# Machine-learning estimates for possibly hypothetical materials

When the β-Ga2O3/β-AlIn0.25Ga0.75O3 interface, pseudomorphic on β-In0.25Ga1.75O3(010) is calculated with an ML model of a dielectric-dependent hybrid+SOC (remark: this method failed a lab check), the Ec(β-AlIn0.25Ga0.75O3) - Ec(β-Ga2O3) is 0.62 eV.
When InS4Ta (P-3m1) is calculated with ML-r2SCAN+rVV10, the bulk modulus B0 is 39.8 GPa.
We ran ML-r2SCAN with hybrid band edges on amorphous Tb0.7Lu0.3O1.5 on GaN (remark: a learned potential made the glass; this method failed a lab check; 4f levels left out) and found that its Ec(Tb0.7Lu0.3O1.5) - Ec(GaN) is 1.26 eV.
We ran ML-r2SCAN+D4 on the (011) surface of AlNi2Te4Pd5I3 (Pc) and found that its γ_surf is 0.35 J/m².
When Ga–Si–As–Te glass (12 at.% Ga, 54 at.% Si, 4 at.% As and 30 at.% Te) is calculated with ML-HSE06 (remark: a learned potential made the glass), the estimated bandgap without tail states is 1.68 eV.
We ran an ML model of a dielectric-dependent hybrid+SOC on the Ba0.5Sr0.5Zr0.5Hf0.5O3/Ba0.5Sr0.5HfO3 interface, pseudomorphic on La0.5Bi0.5In0.5Y0.5O3(001) (remark: this method failed a lab check) and found that its Ev(Ba0.5Sr0.5Zr0.5Hf0.5O3) - Ev(Ba0.5Sr0.5HfO3) is -0.01 eV.
We ran ML-r2SCAN+D4 on the (301) facet of AgBiCa2 (Pnma) and found that its γ_surf is 0.68 J/m².
We ran ML-r2SCAN+rVV10 with HSE06 band edges on Sb(0001) on C(110) (diamond structure) and found that its Schottky barrier Φn is 4.04 eV.
We ran ML-r2SCAN+rVV10 with HSE06 band edges on rhombohedral trifluoride-type AlF3(11−20) with a Ga(010) overlayer and found that its Schottky barrier Φn is 2.17 eV.
We ran ML-PBEsol+SOC on Mg4CuIn (C2/c) and found that its electron-phonon resistivity at 300 K is 16.7 μΩ-cm.
We ran ML-r2SCAN+rVV10 on As2TeZr2 (R-3m) and found that its bulk modulus B0 is 53 GPa.
When HfO8Sc2Te (I-42m) is calculated with ML-r²SCAN, the estimated bandgap is 3.37 eV.
We ran ML-HSE06 on Bi2CuScSe6 (Pc) and found that its estimated bandgap is 0.41 eV.
When YB5O9 (yttrium pentaborate) (P2_1/c) (300 K) is calculated with ML-r²SCAN, the kL (no isotope scattering) is 3.7 W/mK.
We ran ML-r²SCAN on LaPd2Ga4Si (P4/nmm) and found that its estimated bandgap is 0.00 eV.
When the (031) facet of Sc2Si6Ti (Immm) is calculated with an ML model of the study of adsorption in HSE06 (starting from r2SCAN's structures), the E_ads(S) from HSE06 is -1.93 eV.
We ran ML-HSE06+SOC on the GaSb/In0.5Al0.5As interface, pseudomorphic on InP(001) (remark: this method failed a lab check) and found that its Ec(In0.5Al0.5As) - Ec(GaSb) is -0.38 eV.
We ran ML-PBEsol on LaP32Sc25Sr5 (P2/m) and found that its formation energy from the elements is -1.43 eV per atom.
We ran ML-r2SCAN+rVV10 on C3H8N10O (P-1) and found that its bulk modulus B0 is 20.1 GPa.
When ZrW2O8 (zirconium tungstate) (Pmn2_1) is calculated with ML-r²SCAN, the effective mass of holes is 4.1 m0.
We ran ML-r2SCAN+rVV10 with HSE06 band edges on Si(100) [Fd-3m] with a Ba3In2O6(001) [I4/mmm] overlayer and found that its Ev(Ba3In2O6) - Ev(Si) is -1.79 eV.
We ran ML-r2SCAN+rVV10 on Pnma Ru2Si(100) on F-43m BN(110) (remark: this method failed a lab check) and found that its work of separation is 2.18 J/m².
We ran ML-r2SCAN+rVV10 on ClH3Rb4 (Cmmm) and found that its effective mass of holes is 2.68 m0.
When the (201) facet of GeHfTa2 (P-42_1m) is calculated with ML-r2SCAN+rVV10, the γ_surf is 2.48 J/m².